* Tl7Cd4Si4AgTe16 (I-42m): ML-r2SCAN+rVV10 hole effective mass 0.71 m_0
* C15H8N7S (P-1): ML-r2SCAN+rVV10 hole effective mass 4.7 m_0
* CsNa2CuBr4 (Cm): ML-r2SCAN+rVV10 hole effective mass 4.8 m_0
* POCl3 (Pnma): ML-r2SCAN+rVV10 hole effective mass 6.1 m_0
* ordered Zr2Tl2Zn0.5Cd0.5Se6 (R3): ML-r2SCAN+rVV10 hole effective mass 0.67 m_0
* La3PaO7 (P21/m): ML-r2SCAN+U hole effective mass 3.19 m_0
* Mo5O14Cl2 (P21): ML-r2SCAN+rVV10 hole effective mass 4.4 m_0
* PtSi2As4 (C2/m): ML-r2SCAN+rVV10 hole effective mass 0.33 m_0
* LaMgMnAl2InSe8 (Pmn21): ML-r2SCAN+rVV10 hole effective mass 3.7 m_0
* SnC (R3m): ML-r2SCAN, averaged at 300 K, over all directions average effective mass of holes 0.71 m_0
* C15N12Cl2O2 (P-1): ML-r2SCAN+rVV10 hole effective mass 8.2 m_0
* Fr2WOF5 (I4mm): ML-r2SCAN+U hole effective mass 37 m_0
* SrAl2(P2O7)2 (P-1): ML-DFT-r2SCAN hole effective mass 4.9 m_0
* La4Bi2Te3 (P-3m1): ML-r2SCAN+rVV10 hole effective mass 0.76 m_0
* Tl2Nb4O11 (C2/c): ML-r2SCAN+rVV10 hole effective mass 2.27 m_0
* Lu3GaO6 (Ia-3): ML-r2SCAN+U hole effective mass 3.08 m_0
* NaKTiAt6 (P-31c): ML-r2SCAN+rVV10 hole effective mass 1.73 m_0
* YPS (Pnma): ML-DFT-r2SCAN hole effective mass 0.78 m_0
* Cu7TiV8O32 (P1): ML-r2SCAN+U hole effective mass 6.0 m_0
* Mg2SnS2O10 (P21): ML-r2SCAN+rVV10 hole effective mass 8.9 m_0
* K3AuTe (Pnma): ML-DFT-r2SCAN hole effective mass 4.8 m_0
* ordered Rb0.375K0.625Cl (R-3m): ML-r2SCAN+rVV10 hole effective mass 4.1 m_0
* CsEr2Ag3Se5 (Cmcm): ML-r2SCAN+rVV10 hole effective mass 0.58 m_0
* In6GaAsSe13 (P63): ML-r2SCAN+rVV10 hole effective mass 2.63 m_0
* sodium tetraborate (P-1): ML-DFT-r2SCAN hole effective mass 10.8 m_0
* Ag15Nb2V3S20 (P-42m): ML-DFT-r2SCAN hole effective mass 0.92 m_0
* Li8Te3Pb4SO24 (Pmn21): ML-r2SCAN+rVV10 hole effective mass 3.8 m_0
* CoCr3(PO4)4 (R-3): ML-r2SCAN+U hole effective mass 7.6 m_0
* Zn3P2S8 (P-3m1): ML-DFT-r2SCAN hole effective mass 1.14 m_0
* NaCu7Ga8O16 (C2/m): ML-DFT-r2SCAN hole effective mass 3.4 m_0
* C16H11BrO2 (P-1): ML-r2SCAN+rVV10 hole effective mass 7.5 m_0
* LaKSnTe3 (Cmcm): ML-r2SCAN+rVV10 hole effective mass 0.63 m_0